Within ML-r2SCAN+rVV10 with HSE06 band edges, Zn₂PN₃ (100) with a Sb₂Te₃ (0001) overlayer is found to have a valence band discontinuity ΔEv (positive if higher in the film) of 0.85 eV.
Within ML-r2SCAN+rVV10 with HSE06 band edges, CaS (100) with a RbNdS₂ (0001) overlayer, fit 2 (remark: 4f levels left out) is found to have a valence band discontinuity ΔEv (positive if higher in the film) of 2.79 eV.
Within ML-r2SCAN+rVV10 with HSE06 band edges, MoSe₂ (0001) with a 6H SiC (0001)B overlayer is found to have a valence band discontinuity ΔEv (positive if higher in the film) of -0.11 eV.
Within ML-r2SCAN+rVV10 with HSE06 band edges, AgCl (100) with a MgBr₂ (0001) overlayer is found to have a valence band discontinuity ΔEv (positive if higher in the film) of -2.04 eV.
AlGaAs₂ (001) [zincblende (100)] with a MgO (100) overlayer was studied in ML-r2SCAN+rVV10 with HSE06 band edges, where its valence band discontinuity ΔEv (positive if higher in the film) equals -2.84 eV.
Within ML-r2SCAN+rVV10 with HSE06 band edges, GaSb (110) with an AlF₃ (10-11) overlayer is found to have a valence band discontinuity ΔEv (positive if higher in the film) of -7.25 eV.
Within ML-r2SCAN+rVV10 with HSE06 band edges, cubic GeTe (110) with an Ar (111) overlayer is found to have a valence band discontinuity ΔEv (positive if higher in the film) of -6.36 eV.
Within ML-r2SCAN+rVV10 with HSE06 band edges, monoclinic BiVO₄ (010) with a Rb₂ZnCl₄ (010) overlayer is found to have a valence band discontinuity ΔEv (positive if higher in the film) of -0.55 eV.
Within ML-r2SCAN+rVV10 with HSE06 band edges, HfS₂ (0001) with a RbHoO₂ (10-11) overlayer (remark: 4f levels left out) is found to have a valence band discontinuity ΔEv (positive if higher in the film) of 0.47 eV.
Within ML-r2SCAN+rVV10 with HSE06 band edges, TmN (100) with a rhombohedral MoS₂ (0001) overlayer (remark: 4f levels left out) is found to have a valence band discontinuity ΔEv (positive if higher in the film) of -0.71 eV.
Within ML-r2SCAN+rVV10 with HSE06 band edges, P3221 SiO2(01-11) on I-42d CuGaS2(101) is found to have a valence band discontinuity ΔEv (positive if higher in the film) of -3.56 eV.
Within ML-r2SCAN+rVV10 with HSE06 band edges, Ge (100) with an AgAlS₂ (110) overlayer is found to have a valence band discontinuity ΔEv (positive if higher in the film) of -1.87 eV.
AlP (110) with a CdSnAs₂ (101) overlayer was studied in ML-r2SCAN+rVV10 with HSE06 band edges, where its valence band discontinuity ΔEv (positive if higher in the film) equals 1.19 eV.
F-43m SiC(100) on F-43m AlAs(110) was studied in ML-r2SCAN+rVV10 with HSE06 band edges, where its valence band discontinuity ΔEv (positive if higher in the film) equals -0.67 eV.
Pnma LaScO3(100) on P21/c ZnAs2(100) was studied in ML-r2SCAN+rVV10 with HSE06 band edges, where its valence band discontinuity ΔEv (positive if higher in the film) equals -3.29 eV.
BaSnO₃ (100) with a Sr₂B₂O₅ (001) overlayer was studied in ML-r2SCAN+rVV10 with HSE06 band edges, where its valence band discontinuity ΔEv (positive if higher in the film) equals -0.11 eV.